Surrogate-model predictions for real and hypothetical materials (not simulated directly)

We ran ML-r2SCAN on CuAsF5 (space group P2_1, no. 4) and found that its hole mass is 6 m_e.
When the Mg self-interstitial in MgSn2O5 (space group Cmcm, no. 63) is calculated with ML-HSE06 (remark: further charges may be stable), the (+/0) charge transition level above the VBM is 3.6 eV.
When the KPrCuO3 (001) surface (space group C2/m, no. 12) is calculated with ML-r2SCAN (remark: 4f levels left out), the IP is 2.0 eV.
When the single-layer WSe2–amorphous Lu2O3 interface is calculated with ML-r²SCAN with hybrid band edges (remark: a learned potential made the glass; this method failed a lab check), the conduction band offset (CBO, Lu2O3 relative to WSe2) is 2.4 eV.
We ran ML-r2SCAN on C9H12INO3 (space group P2_1, no. 4) and found that its optical dielectric constant calculated with r2SCAN is 2.8.
We ran ML-r2SCAN on the ordered Sn0.6Ge0.4I2 (201) surface (space group P4_2/mnm, no. 136) and found that its surface formation energy is 0.1 J m-2.
We ran an ML model of a dielectric-dependent hybrid + spin-orbit coupling on the interface of LaInO3 with SrHfO3, (001) orientation, at the in-plane lattice constant of SrZr0.75Hf0.25O3 (remark: this method failed a lab check) and found that its conduction band step from LaInO3 to SrHfO3 is 0.9 eV.
We ran ML-r²SCAN+rVV10 with HSE06 band edges on P-62m Pd2Si(11-21) on I4mm Pb2ZrTiO6(110) [perovskite (100)] (remark: this method failed a lab check) and found that its electron injection barrier is 1.0 eV.
We ran ML-r²SCAN+rVV10 on the TaN-ended ε-Fe2N-structured Ta2N(−12−11)/Nb(110) interface (remark: this method failed a lab check) and found that its interfacial cleavage energy is 4.3 J m-2.
We ran ML-HSE06 + spin-orbit coupling on the interface of In0.375Al0.4375Ga0.1875As0.4375Sb0.5625 with In0.8125Ga0.1875As0.0625P0.9375, (001) orientation, at the in-plane lattice constant of GaSb (remark: this method failed a lab check) and found that its conduction band step from In0.375Al0.4375Ga0.1875As0.4375Sb0.5625 to In0.8125Ga0.1875As0.0625P0.9375 is -0.4 eV.
We ran ML-r2SCAN on a neutral Al vacancy in CoPtAl (space group Cmcm) (Al-rich) and found that its ΔE_f is 2.7 eV.
When Pt2Cu2Zn3 (space group C2/m, no. 12) is calculated with ML-r2SCAN, the modulus of rigidity is 46 GPa.